1. ZrRhPdZn [I-4m2]: ML-r2SCAN B 175 GPa
2. Ru3Pd12La4Ca2 [P4/nmm, tetragonal]: ML-r2SCAN B 112 GPa
3. SrLiF3 [Pm-3m, cubic]: ML-r2SCAN B 80 GPa
4. Sb10Te3 [Pnma, orthorhombic]: ML-r²SCAN+rVV10 B 29 GPa
5. La6GdTiCr2N12 [P4/mmm]: ML-r2SCAN B 147 GPa
6. C8H7NdO9 [P-1, triclinic]: ML-r²SCAN+rVV10 B 41 GPa
7. PbTlCl3 [Pnma, orthorhombic]: ML-r²SCAN+rVV10 B 26 GPa
8. Mo2Co2Fe4Al3Nb [C2, monoclinic]: ML-r2SCAN B 185 GPa
9. GaAuAl [Pm-3m, cubic]: ML-r2SCAN B 111 GPa
10. Ba6As3P [P21/c, monoclinic]: ML-r²SCAN+rVV10 B 28 GPa
11. CuY2LiSe4 [P-6, hexagonal]: ML-r2SCAN B 58 GPa
12. MoSnO4F2 [P1, triclinic]: ML-r2SCAN B 35 GPa
13. C12H12Dy2Cl2O16 [P-1, triclinic]: ML-r²SCAN+rVV10 B 25 GPa
14. PtMoO4 [I41/a]: ML-r2SCAN B 110 GPa
15. RhYGeO [P4/nmm, tetragonal]: ML-r2SCAN B 99 GPa
16. CsNb11C2 [I23]: ML-r2SCAN B 119 GPa
17. Ba6Sr6Ga5Ag2Au5 [P4/mmm]: ML-r2SCAN B 29 GPa
18. YTa3Se6 [P63/mcm]: ML-r2SCAN B 84 GPa
19. Ru3NiSc4 [P4/mmm, tetragonal]: ML-r2SCAN B 141 GPa
20. MgCrV6 [Pm-3, cubic]: ML-r2SCAN B 129 GPa
21. ZrSiNiPt [Pmmm, orthorhombic]: ML-r2SCAN B 197 GPa
22. Sn2La6B [Amm2, orthorhombic]: ML-r2SCAN B 42 GPa
23. PdNi3Si4 [P21/m, monoclinic]: ML-r2SCAN B 176 GPa
24. RhMo2Ta3 [P4/mmm, tetragonal]: ML-r2SCAN B 244 GPa
25. AlKTe2 [I4/mcm, tetragonal]: ML-r2SCAN B 20 GPa
26. TiNb8InGe7Mo7 [Cmm2, orthorhombic]: ML-r2SCAN B 196 GPa
27. GaIn2Ca8 [C2/m, monoclinic]: ML-r2SCAN B 26 GPa
28. Pt3Ba2Zn [Cmmm]: ML-r2SCAN B 74 GPa
29. TiCo2Rh [R3m]: ML-r2SCAN B 193 GPa
30. ZnInCa6 [I4/mmm, tetragonal]: ML-r2SCAN B 24 GPa
31. CrLi2O4 [Pnma, orthorhombic]: ML-r2SCAN B 50 GPa
32. Ir8Mo4Cr3Nb5 [P1, triclinic]: ML-r2SCAN B 257 GPa